Machine-learning estimates, not calculations

Task: estimate the ML-predicted HSE06 result for a defect pair of a germanium substitutional on carbon and a sulfur substitutional on silicon in 4H-SiC in P63mc (remark: shallow levels aren't counted).
Answer: (+2/+1) thermodynamic transition level above the valence band edge 1.92 eV

Task: estimate the ML-predicted HSE06 result for a defect pair of a niobium substitutional on hafnium and a tellurium substitutional on oxygen in monoclinic HfO2.
Answer: Eb for Nb_Hf[-1] + Te_O[-2] -> (Nb_Hf–Te_O)[-3] (energy released on pairing) 0.79 eV

Task: estimate the ML-estimated HSE06 result for a defect pair of a phosphorus substitutional and a vanadium interstitial defect in diamond cubic Si in Fd-3m.
Answer: Eb for P_Si[+1] + vanadium_i[0] + e⁻ -> (P_Si–vanadium_i)[0] (energy released on pairing) 0.51 eV

Task: estimate the surrogate HSE06 result for a defect pair of a silver substitutional on zirconium and a tantalum substitutional on zirconium in ordered Hf0.5Zr0.5O2 in Pc (an ordered alloy).
Answer: Eb for Ag_Zr[-3] + Ta_Zr[-1] -> (Ag_Zr–Ta_Zr)[-4] (energy released on pairing) -0.17 eV